Machine-learning estimates, not calculations

Pm-3m Ni3Si(100) on I41/amd YSi2(001) | estimated r2SCAN+rVV10 | work of separation: 4.42 J/m²
P42/mnm ZnF2(101) on Pnnm RuAs2(010) | estimated r2SCAN+rVV10 | work of separation: 0.42 J/m²